Rough figures, taken from calculations and perturbed at random.

The rigid work of separation obtained with approximate r²SCAN+rVV10 for 1L-SnO contacted by AuIn2(111) is 0.70 J m-2.
The approximate r2SCAN value of the unrelaxed work of adhesion for crystalline NbZr on amorphous ZrO2 with 7 O/nm² between them (remark: a learned potential made the glass) is 3.4 J m-2.
In approximate r²SCAN+rVV10, the rigid work of separation associated with 1L-MoS2 contacted by Re(10-10) is about 1.5 J m-2.
In the approximate r2SCAN description of the a-HfO2–AlSi3 interface (remark: a learned potential made the glass), the unrelaxed work of adhesion is about 2.4 J m-2.
For the rigid work of separation of 1L-WSSe (S side down) contacted by Au(100), approximate r²SCAN+rVV10 yields about 0.20 J m-2.
With exchange and correlation described by approximate r²SCAN+rVV10, the rigid work of separation for 1L-WS2 contacted by 1T-TaS2 is 0.27 J m-2.
Approximate r2SCAN predicts the unrelaxed work of adhesion for Ag3Ir on amorphous HfO2 (remark: a learned potential made the glass) to be 0.42 J m-2.
Within the approximate r²SCAN+rVV10 approximation, the rigid work of separation for 1L-GaTe contacted by Pd(100) takes the value 2.15 J m-2.
